Properties predicted by machine learning for known or invented materials (not first-principles results).

Within ML-r2SCAN with HSE06's shift, glassy BO1.02N0.32 (remark: a learned potential made the glass; this method failed a lab check) is found to have an estimated Tauc optical gap of 5.71 eV.
The (010) surface of MgV4O8 [Pm] was studied in ML-r2SCAN+U+rVV10, where its surface energy per unit area equals 1.18 J m⁻².
Within ML-RPBE, the HgZn3SeS3(170) surface [C2221] is found to have an adsorption energy of CO calculated with the RPBE functional of -0.22 eV.
Within ML-rev-vdW-DF2, Ni2Te5 [R3m] is found to have a formation energy of -0.17 eV atom⁻¹.
glassy Ge8Si19Se73 (at.%) was studied in ML-r2SCAN with HSE06's shift (remark: a learned potential made the glass; this method failed a lab check), where its estimated Tauc optical gap equals 1.88 eV.
BAl31O48 [R3] was studied in ML-HSE06, where its estimated energy band gap equals 7.60 eV.
a Ca3Ag gate electrode on a-HfO2 was studied in ML-r²SCAN (remark: a learned potential made the glass), where its work of separation W_sep without relaxation equals 2.69 J m⁻².
the Sc2C(100) surface [Pnnm] was studied in ML-r²SCAN, where its WF equals 3.35 eV.
PtFe2GaZn32O17 [I-4c2] was studied in ML-r²SCAN, where its estimated energy band gap equals 0.00 eV.
Na4Ca3Br3Cl7 [R3c] was studied in ML-r²SCAN, where its estimated energy band gap equals 5.56 eV.
amorphous W6As7Te73S14 was studied in ML-r2SCAN+rVV10 (remark: a learned potential made the glass), where its formation energy per atom equals 0.06 eV atom⁻¹.
Within ML-HSE06, an O-site vacancy (VO) in Ba2Ge3O8 [P21/c] (remark: further charges may be stable) is found to have an E(0/+) - E_VBM of 2.19 eV.
TaTi2AlO8 [C2/m] was studied in ML-r2SCAN+U (remark: without LO-TO splitting), where its top zone-centre optical mode equals 860 cm^-1.
MgSc2Te4 [P63/m] was studied in ML-r2SCAN+rVV10, where its estimated energy band gap equals 0.78 eV.
amorphous Ge18As13Te48Se21 was studied in ML-r2SCAN+rVV10 (remark: a learned potential made the glass), where its Young's modulus equals 18.2 GPa.
Within ML-r²SCAN, CaLa2O4 [C2/m] is found to have an estimated energy band gap of 3.59 eV.